Approximate values from a learned model for known or invented materials.

ML-r2SCAN+rVV10 predicts that Cu2H2Mg2O5 (space group P-3m1) has an electron effective mass m* of 3.1 m_0. ML-r2SCAN+rVV10 gives N5PSnZn3 (space group P21) an electron effective mass m* of 0.269 m_0. ML-r2SCAN+rVV10 predicts that Fe10H16O2 (space group P21) has an electron effective mass m* of 3.4 m_0. ML-DFT-r2SCAN gives FGaO6P2 (space group R3) an electron effective mass m* of 0.55 m_0. ML-r2SCAN+U predicts that LaLuNa2O4 (space group P2/m) has an electron effective mass m* of 0.62 m_0. ML-r2SCAN+rVV10 predicts that Hg4I3Br (space group C2/c) has an electron effective mass m* of 0.46 m_0. ML-DFT-r2SCAN gives MgNi2S3 (space group P-3m1) an electron effective mass m* of 0.84 m_0. ML-r2SCAN+rVV10 predicts that Bi3ClSe4 (space group C2/m) has an electron effective mass m* of 0.240 m_0. ML-r2SCAN+rVV10 predicts that Al2SSe2 (space group Cc) has an electron effective mass m* of 0.38 m_0. ML-r2SCAN+rVV10 gives Rb2Li3Br5 (space group C2/m) an electron effective mass m* of 0.39 m_0. ML-r2SCAN+rVV10 gives BaCoHf4K3O12 (space group R3) an electron effective mass m* of 5.8 m_0. ML-r2SCAN+rVV10 predicts that ClCs2I3Pb (space group Immm) has an electron effective mass m* of 0.30 m_0. ML-DFT-r2SCAN predicts that Li2N8Na2U3Zn (space group P-4b2) has an electron effective mass m* of 5.6 m_0. ML-DFT-r2SCAN gives CsBC3ClF9 (space group P213) an electron effective mass m* of 7.4 m_0. ML-DFT-r2SCAN predicts that As2K4O5Se2 (space group C2/m) has an electron effective mass m* of 0.54 m_0. ML-DFT-r2SCAN predicts that NpO6Tl5 (space group P-1) has an electron effective mass m* of 9.7 m_0.